Properties predicted by machine learning for known or invented materials (not calculations)

O20Rb2SnTi7 (space group Cmm2, no. 35) / ML-PBEsol / predicted band gap: 1.78 eV
Al5Li4Pt2Ti (space group P4/mmm, no. 123) / ML-r²SCAN / shear modulus: 61 GPa
C8H24N7Ta (space group C2/m, no. 12), V_N defect / ML-r2SCAN with HSE06 band edges (remark: further charges may be stable) / (0/−1) level relative to the valence band maximum: 3.09 eV
LaVO4 (lanthanum vanadate) (space group I41/amd, no. 141), N_O defect / ML-r2SCAN with HSE06 band edges (remark: further charges may be stable) / (+1/0) level relative to the valence band maximum: 1.40 eV
K4Pb3Se8 (space group Ccce, no. 68) / ML-r2SCAN+rVV10 / mh: 1.69 m_e
Pd7Ag (space group Fm-3m), (111) surface / ML-r²SCAN / surface formation energy: 1.44 J/m²
Al2Ge2O7(100) (C2/c)/HZO(101) (P-1) [baddeleyite (-101)] interface / ML-r2SCAN+rVV10 (remark: this method failed a lab check) / W_sep: 1.74 J/m²
amorphous S73Sb27 / ML-HSE06 (remark: a learned potential made the glass) / predicted bandgap without tail states: 1.93 eV